# Values estimated by a neural network (not first-principles results)

AlGeO₆As (space group #1), point defect Liᵢ / an ML model of the study of a defect (r2SCAN, against HSE06's band edges) (remark: further charges may be stable) / mid-gap defect formation energy in the most favourable chemical-potential limit 0.00 eV
SiC (space group F-43m), interstitial H / an ML model of the study of a defect (r2SCAN, against HSE06's band edges) (remark: further charges may be stable) / mid-gap defect formation energy in the most favourable chemical-potential limit 2.38 eV
Cd3TeS2 (space group Fdd2), N on S's site, in the growth that favours it most / ML-r2SCAN+rVV10 with HSE06 band edges (remark: further charges may be stable) / defect formation enthalpy with the Fermi energy at midgap 2.74 eV
Ga₂InAs₃ (space group #9), point defect Si_Ga, growth conditions giving the lowest defect formation energy / ML-r2SCAN+rVV10 with HSE06 band edges (remark: further charges may be stable) / defect formation enthalpy with the Fermi energy at midgap 0.15 eV